Rough figures, taken from calculations and perturbed at random

With approximate HSE06, we obtain for Y occupying one Hf site and F on the O sublattice side by side in monoclinic HfO2 in P21/c a binding energy (positive if they attract) (F_O(+1) + Y_Hf(0) → F_O–Y_Hf(+1)) of 0.17 eV.